A fitted model's guesses for materials that may not exist (not calculations):

The (201) surface plane of As₂O₂S (C2/m) (from the bulk band edges) was studied in ML-DFT-HSE06, where its VBM depth below vacuum equals 5.97 eV.
The (11-2) surface plane of Rb₂AuAsS₄ (P2₁/m) (from the bulk band edges) was studied in ML-DFT-r2SCAN, where its VBM depth below vacuum equals 4.84 eV.
Within ML-DFT-HSE06, the (10-14) surface plane of SrBaTe₂ (R-3m) (from the bulk band edges) is found to have a VBM depth below vacuum of 4.83 eV.
Within ML-DFT-HSE06, the (100) surface of Bi12TiO20 (I23) (from the bulk band edges) is found to have a VBM depth below vacuum of 5.88 eV.